Neural-network predictions:

According to ML-r2SCAN, the (110) surface of Ag2Au4In (I4/mmm) has a work function Φ of 4.61 eV.